Machine-learning estimates, not calculations

alpha-Al2O3 (space group R-3c), V_Al-Ni_i pair
functional: ML-estimated HSE06
remark: shallow levels aren't counted
transition level above valence band (0/-1): 1.74 eV